Crystal & Theory & Remark & Result \\
\hline
TaSb2(001) [C2/m]/AlN(0001)B [P63mc] contact, lattice match 3 & ML-r²SCAN+rVV10 with HSE06 band edges & this method failed a lab check & n-type barrier height 2.1 eV \\
YAs/Ga2AsP(110) interface & ML-r2SCAN & - & interfacial energy 0.8 J m-2 \\